* Mg2Zr6Ni4As5 in Pbam: ML-DFT (r2SCAN) bulk modulus 133 GPa